Approximate values: calculated results with some random noise added.

The table lists the approximate HSE06 binding energy (positive = bound) for neutral pair from neutral constituents for the Li(Zn)–Zn(Ga) pair in IGZO (P2/m, ordered arrangement of the alloy atoms) as about -0.07 eV.
According to approximate r²SCAN, the segregation energy from bulk GaN for a substitutional Cd impurity (Ga or In site) at the In₀.₂₅Ga₀.₇₅N/GaN(0001) interface (2D concentration of 2.85×10¹⁴ atoms per cm²) (remark: a nearly equal site gives another shift) equals about -0.19 eV.
The value we adopt for the approximate r²SCAN energy barrier for three-dimensional migration of Brᵢ migration in titania (I4₁/amd, anatase, q = +1) is 1.36 eV.
The (+2/+1) thermodynamic transition level below the conduction band edge for Au on Si's site next to In on Si's site in diamond cubic Si (Fd-3m) (remark: at or just beyond a band edge in HSE06), according to approximate HSE06, is about 0.97 eV.
